# Predictions of a model fitted to DFT for real and hypothetical materials

Crystal	Space group	Method	Result
CaCuF6Rh	P42nm, no. 102	ML-DFT (r2SCAN)	hole eff. mass 14.6 m0
CrLa2S6Sc	P21/c, no. 14	ML-DFT (r2SCAN)	hole eff. mass 1.05 m0
Ba16Ir8Mg7NiO48	P2/m, no. 10	ML-DFT (r2SCAN)	hole eff. mass 5.8 m0
BCaO4Y	Pnma, no. 62	ML-DFT (r2SCAN)	hole eff. mass 2.60 m0
BrNa6PS5	R3c, no. 161	ML-DFT (r2SCAN)	hole eff. mass 3.5 m0
ZrCa2S4	Pbam	ML-r2SCAN+rVV10	hole eff. mass 0.85 m0
Ag2BiBr12IrK4	R-3, no. 148	ML-r2SCAN+rVV10	hole eff. mass 1.51 m0
CeNa3O8Rh3	R-3m, no. 166	ML-DFT (r2SCAN)	hole eff. mass 6.1 m0
BeGeNa2Se4	I-4, no. 82	ML-DFT (r2SCAN)	hole eff. mass 0.77 m0
FeGeKPb2S7Y	P-1, no. 2	ML-r2SCAN+rVV10	hole eff. mass 7.9 m0
Ba5Co5O14	Ama2	ML-r2SCAN+U	hole eff. mass 14.5 m0
Cs2KNa3Sb3Tl3	P21/c, no. 14	ML-r2SCAN+rVV10	hole eff. mass 0.82 m0
Hg(OCN)2	C2/m	ML-r2SCAN, averaged at 300 K, over all directions	average hole effective mass 2.02 m0
Cs2GeMgO12Se2Ti	P-1, no. 2	ML-DFT (r2SCAN)	hole eff. mass 10.8 m0
GeNa3Nb3Pt2S9	P21/m, no. 11	ML-DFT (r2SCAN)	hole eff. mass 0.90 m0
H6Li2Si	P42/mnm, no. 136	ML-DFT (r2SCAN)	hole eff. mass 0.94 m0